Estimates for ideal, clean interfaces

ML-r2SCAN+rVV10 gives a film of niobium gallium carbide (0001) [P63/mmc] on Fe3Al2Si4 (001) [Cmcm] a work of separation of 4.57 J/m².

ML-r2SCAN+rVV10 predicts that a film of LaMg3 (111) [Fm-3m] on silver gallium selenide (101) [I-42d] (remark: this method failed a lab check: work of separation) has a work of separation of 2.31 J/m².

ML-r2SCAN+rVV10 gives lanthanum (111) on a lithium oxide (111) substrate (remark: this method failed a lab check: a work of adhesion's change between two substrates) a work of separation of 0.57 J/m².

ML-r2SCAN+rVV10 predicts that a film of SRO (010) [Pnma] on hafnium monosilicide (001) [Pnma] has a work of separation of 3.19 J/m².